{"formula": "Pb(001) on SiO2(0001) (quartz structure)", "xc": "ML-r²SCAN+rVV10", "remark": "this method failed a lab check", "ideal work of separation (W_sep) [J/m^2]": 0.21}
{"formula": "Hg0.125Mg0.875Se0.25Te0.75/Hg0.125Cd0.875Te (substrate: Cd0.5Mg0.5Te(001))", "xc": "ML-HSE06+SOC", "remark": "this method failed a lab check", "valence band offset (Hg0.125Mg0.875Se0.25Te0.75 relative to Hg0.125Cd0.875Te) [eV]": -0.59}